Estimates from a network trained on simulations (not calculations)

With ML-DFT (r2SCAN), we obtain for SiTe3 in P2_1/c (at 300 K) a lattice thermal conductivity κl in the absence of isotopic disorder of 0.76 W/m·K. With ML-r²SCAN+rVV10, we obtain for RbKHfSe3 in C2/c an electron effective mass of 1.21 mₑ. Calculations on Ni2PdTiO6(01-15) in R3 (from the bulk band edges) with ML-r²SCAN+U yield an ionization potential (IP) of 6.86 eV. Calculations on KBaPbF5 in P3m1 with ML-r²SCAN+U yield an electron effective mass of 1.03 mₑ. With ML-r²SCAN+rVV10, we obtain for C8H4N16O2 in P2_1/c a modulus of rigidity of 9.4 GPa. With ML-r²SCAN+rVV10, we obtain for Cs3BiTe3 in P2_13 an effective mass (holes) of 8.4 mₑ. Calculations on amorphous Si53Ta28Sc19 oxide with an ML model of a learned potential yield a ρ_mass of 3.93 g/cm^3. Calculations on P4/mmm BaNb7O9(001) on P-6m2 NbN(10-10) with ML-r²SCAN+rVV10 (remark: this method failed a lab check) yield a work of separation per unit area of 1.86 J/m². With ML-hybrid DFT (HSE06), we obtain for Tl2Al2O5 in P-1 a predicted band gap of 2.76 eV. Calculations on TiN (100) on top of Y2BiO2 (103) with ML-r²SCAN+rVV10 (remark: this method failed a lab check) yield a work of separation per unit area of 1.16 J/m². Calculations on SrNb4O6 (001) on top of CaO2 (001) with ML-r²SCAN+rVV10 (remark: this method failed a lab check) yield a work of separation per unit area of 2.28 J/m². Calculations on amorphous Si73Hf14B13 oxynitride with 55% N with ML-r²SCAN with HSE06's shift (remark: a learned potential made the glass; this method failed a lab check) yield a predicted Tauc optical gap of 4.13 eV. With ML-DFT (r2SCAN), we obtain for amorphous SiO2/HfO2 with an oxide layer of Sr, at 3.6×10¹⁴ cations/cm² (remark: a learned potential made the glass; this method failed a lab check; the HfO2 is largely crystalline) a threshold voltage shift ΔVth of -1.148 V. Calculations on the interface of InAs with Al0.3125Ga0.6875As0.9375Sb0.0625, coherently strained to (001)-oriented InP with ML-HSE06+SOC (remark: this method failed a lab check) yield a band offset VBM(InAs) − VBM(Al0.3125Ga0.6875As0.9375Sb0.0625) of 0.08 eV. Calculations on Cmcm NiB(010) on I41/amd TiO2(112) with ML-r²SCAN+rVV10 with HSE06 band edges (remark: this method failed a lab check) yield a Schottky barrier to the conduction band of 0.31 eV. With ML-r²SCAN+rVV10, we obtain for a-Ge40S12Si10Te38 (remark: a learned potential made the glass) a mass density ρm of 4.76 g/cm^3. Calculations on Sr3CoGa2(110) in P4/mmm with ML-DFT (r2SCAN) yield an E_vac − EF of 2.71 eV. Calculations on Mg3Y on an a-HfO2 substrate with ML-DFT (r2SCAN) (remark: a learned potential made the glass; this method failed a lab check) yield an effective metal work function of 3.26 eV. Calculations on Yb2Au3Sn2 in R-3m with ML-DFT (r2SCAN) yield a predicted band gap of 0.00 eV. Calculations on Be4HfN4 in I4/m with ML-DFT (r2SCAN) yield a bulk elastic modulus of 213 GPa. Calculations on monolayer SnS2 on RhTe2 with ML-r²SCAN+rVV10 yield an ideal work of separation (unrelaxed) of 0.26 J/m². Calculations on Rh/Co site exchange in ZnCoRhAs in F-43m (charge: 0) with ML-DFT (r2SCAN) yield a ΔE for site exchange of a nearby atom pair of -0.02 eV. With ML-hybrid DFT (HSE06), we obtain for the H_i defect in SrSnS3 in Pnma (remark: further charges may be stable) a (0/+1) level relative to the valence band maximum of 1.61 eV. Calculations on Cs2Li2Zr2RuS8 in Cmcm with ML-DFT (r2SCAN) yield an electron effective mass of 3.4 mₑ.